Properties predicted by machine learning for materials that may not exist.

Q: What does ML-r2SCAN give for amorphous Ta42Ni40Hf18 oxide (remark: a learned potential made the glass)?
A: The static dielectric constant is 17.1.

Q: What does ML-r2SCAN give for amorphous Co74Ge16Zr10 oxide (remark: a learned potential made the glass)?
A: The static dielectric constant is 13.4.

Q: What does ML-r2SCAN give for TiO2-GeO2 glass (molar ratio 86:14) (remark: a learned potential made the glass)?
A: The static dielectric constant is 25.4.

Q: What does ML-r2SCAN give for Si0.96B0.04O1.84N0.1 glass (remark: a learned potential made the glass)?
A: The static dielectric constant is 3.95.

Task: estimate the ML-r2SCAN result for TiO2-Al2O3 glass (molar ratio 78:22) (remark: a learned potential made the glass).
Answer: static dielectric constant 20.9

Task: estimate the ML-r2SCAN result for amorphous B48Ca28Si16Al8 oxide (remark: a learned potential made the glass).
Answer: static dielectric constant 6.85

Task: estimate the ML-r2SCAN result for Al2O3-SiO2-SrO glass (molar ratio 32.5:54.3:13.2) (remark: a learned potential made the glass).
Answer: static dielectric constant 6.61

Q: What does ML-r2SCAN give for amorphous Zn55Ti26Zr16In3 oxide (remark: a learned potential made the glass)?
A: The static dielectric constant is 19.7.

Task: estimate the ML-r2SCAN result for Te43Ge38S19 glass (remark: a learned potential made the glass).
Answer: static dielectric constant 20.3

Task: estimate the ML-r2SCAN result for Te53Ge35B12 glass (remark: a learned potential made the glass).
Answer: static dielectric constant 23.9

Q: What does ML-r2SCAN give for amorphous Nb51Si40Te9 oxide (remark: a learned potential made the glass)?
A: The static dielectric constant is 11.7.

Task: estimate the ML-r2SCAN result for Se79In21 glass (remark: a learned potential made the glass).
Answer: static dielectric constant 15.3

Task: estimate the ML-r2SCAN result for In2O3-GeO2-SnO2 glass (molar ratio 43.9:38.8:17.3) (remark: a learned potential made the glass).
Answer: static dielectric constant 14.0

Q: What does ML-r2SCAN give for amorphous Si21H42Ni37 at 2.160 g/cm³ (remark: a learned potential made the glass)?
A: The static dielectric constant is 13.7.

Task: estimate the ML-r2SCAN result for La2O3-TiO2-SiO2 glass (molar ratio 60:27.2:12.8) (remark: a learned potential made the glass).
Answer: static dielectric constant 23.7

Task: estimate the ML-r2SCAN result for Si0.64La0.36O1.24N0.39 glass (remark: a learned potential made the glass).
Answer: static dielectric constant 12.9

Task: estimate the ML-r2SCAN result for Hf0.52La0.32Zr0.16O1.5N0.22 glass (remark: a learned potential made the glass).
Answer: static dielectric constant 23.0

Task: estimate the ML-r2SCAN result for Al0.51Y0.36Si0.13O0.97N0.4 glass (remark: a learned potential made the glass).
Answer: static dielectric constant 12.8

Q: What does ML-r2SCAN give for B2O3-La2O3 glass (molar ratio 75:25) (remark: a learned potential made the glass)?
A: The static dielectric constant is 9.2.

Task: estimate the ML-r2SCAN result for SnO2-Ga2O3-In2O3-ZnO glass (molar ratio 89.2:4.8:2.7:3.2) (remark: a learned potential made the glass).
Answer: static dielectric constant 14.5

Task: estimate the ML-r2SCAN result for Lu2O3-ZrO2 glass (molar ratio 49.3:50.7) (remark: a learned potential made the glass).
Answer: static dielectric constant 18.1

Q: What does ML-r2SCAN give for amorphous Si73Cu12Nb12Ge3 oxide (remark: a learned potential made the glass)?
A: The static dielectric constant is 5.23.

Task: estimate the ML-r2SCAN result for PbO-SnO2-ZnO glass (molar ratio 68:20:12) (remark: a learned potential made the glass).
Answer: static dielectric constant 18.3

Q: What does ML-r2SCAN give for Y2O3-TeO2-Nb2O5 glass (molar ratio 32.1:54:13.9) (remark: a learned potential made the glass)?
A: The static dielectric constant is 18.7.